Estimates for ideal, clean interfaces

| Crystal | Theory | Remark | Work of separation [J/m²] |
|---|---|---|---|
| zircon TbVO4 (110) with a tetragonal InBi (001) overlayer | estimated r2SCAN+rVV10 | this method failed a lab check: work of separation | 0.37 |
| cementite-type Cr3C (010) with a cubic Nb3Sn (110) overlayer | estimated r2SCAN+rVV10 | - | 5.36 |
| monoclinic Pb2O3 (100) with a tetragonal MoO2 (100) overlayer | estimated r2SCAN+rVV10 | this method failed a lab check: work of separation | 0.41 |
| Pnma BeAl2O4(100) on Ima2 Sr2In2O5(100) | estimated r2SCAN+rVV10 | - | 2.13 |
| Bi(0001) on BaF2(110) (fluorite structure) | estimated r2SCAN+rVV10 | this method failed a lab check: a work of adhesion's change between two substrates | 0.2 |
| tetragonal RbAlF4 (100) with a spinel ZnRh2O4 (111) overlayer | estimated r2SCAN+rVV10 | - | 1.02 |
| tetragonal PtS (101) with a cubic Cu3TaS4 (100) overlayer | estimated r2SCAN+rVV10 | - | 0.61 |
| hexagonal TiB2 (10-12) with a hexagonal Ti2AlC (0001) overlayer | estimated r2SCAN+rVV10 | - | 4.72 |
| orthorhombic NiGe (001) with a hexagonal YSi2 (11-20) overlayer | estimated r2SCAN+rVV10 | - | 1.8 |
| Fd-3m YPt2(111) on Imm2 Cu2GeTe3(121) | estimated r2SCAN+rVV10 | - | 2.57 |
| Cu (111) on a Si3N4 (0001) (α-silicon nitride structure) substrate | estimated r2SCAN+rVV10 | this method failed its lab check | 1.75 |
| Pm-3m ScPt(110) on P4/mbm Nb3B2(100) | estimated r2SCAN+rVV10 | - | 3.4 |
| body-centered cubic Na (110) with a FeSi-type PdGa (100) overlayer | estimated r2SCAN+rVV10 | - | 1.39 |
| Li (110) on a Si-terminated RuSi (111) (caesium chloride structure) substrate | estimated r2SCAN+rVV10 | this method has passed no lab check, and failed one on pairs that react | 2.54 |
| hexagonal Cr2AlC (10-10) with a trigonal Ti2O (01-11) overlayer | estimated r2SCAN+rVV10 | - | 2.34 |
| antifluorite Na2O (111) with a hexagonal Zr (0001) overlayer | estimated r2SCAN+rVV10 | this method failed a lab check: work of separation | 0.53 |
| P4/mmm FeNi(100) on P42/mnm CrO2(110) | estimated r2SCAN+rVV10 | - | 2.26 |
| orthorhombic SrCaGe (001) with an orthorhombic YCuS2 (101) overlayer | estimated r2SCAN+rVV10 | - | 1.09 |
| RuAl (110) on a PdCoO2 (01−12) (delafossite structure) substrate | estimated r2SCAN+rVV10 | this method has passed no lab check, and failed one on pairs that react | 2.81 |
| cubic V3Sb (110) with a cubic LaH2 (111) overlayer | estimated r2SCAN+rVV10 | - | 2.44 |
| tetragonal Pd4Se (110) with a MgCu2-type NdPt2 (110) overlayer | estimated r2SCAN+rVV10 | - | 3.51 |
| B3 AlSb (111)A with a rhombohedral B (10-11) overlayer | estimated r2SCAN+rVV10 | - | 1.86 |
| cubic Cu3Au (111) with a pyrite-type PdSb2 (111) overlayer | estimated r2SCAN+rVV10 | - | 2.27 |
| tetragonal BaO2 (001) with a hexagonal Be (0001) overlayer | estimated r2SCAN+rVV10 | this method failed a lab check: work of separation | 0.82 |